## double perovskite BaLaMn2O6
ML-PBEsol results
electrical resistivity at 300 K: 24 micro-ohm cm

## NaCl-type neptunium monotelluride
ML-PBEsol + SOC results
electrical resistivity at 300 K: 24 micro-ohm cm

## Zr7Al2BC7 (C2/m, No. 12)
ML-PBEsol results
electrical resistivity at 300 K: 28 micro-ohm cm

## ZrB17Ir12W6 (C2/m, No. 12)
ML-r2SCAN results
electrical resistivity at 300 K: 53 micro-ohm cm

## Hf2BiAs (P63/mmc, No. 194)
ML-PBEsol + SOC results
electrical resistivity at 300 K: 36 micro-ohm cm

## MoHf12 (Im-3, No. 204)
ML-r2SCAN results
electrical resistivity at 300 K: 101 micro-ohm cm

## Li7Zn6Tc2N7 (P6/mmm)
ML-r2SCAN results
electrical resistivity at 300 K: 41 micro-ohm cm

## Ru3P4 (Pnma, No. 62)
ML-r2SCAN results
electrical resistivity at 300 K: 68 micro-ohm cm

## ScSbSe2 (Pm, No. 6)
ML-PBEsol results
electrical resistivity at 300 K: 51 micro-ohm cm

## Ho2OsP2 (C2/m, No. 12)
ML-r2SCAN results
electrical resistivity at 300 K: 91 micro-ohm cm

## LaTi4In5B6Rh2 (P-6m2, No. 187)
ML-r2SCAN results
electrical resistivity at 300 K: 25 micro-ohm cm

## BaGaSi (P-6m2, No. 187)
ML-r2SCAN results
electrical resistivity at 300 K: 90 micro-ohm cm

## Zn9GaCu2Mo2Rh4 (P63/mmc, No. 194)
ML-r2SCAN results
electrical resistivity at 300 K: 36 micro-ohm cm

## Y2MnRh4As3 (P-4m2, No. 115)
ML-r2SCAN results
electrical resistivity at 300 K: 124 micro-ohm cm

## MgAu2Sb2 (P21/m)
ML-PBEsol results
electrical resistivity at 300 K: 40 micro-ohm cm

## MgIr (Fd-3m, No. 227)
ML-r2SCAN results
electrical resistivity at 300 K: 21 micro-ohm cm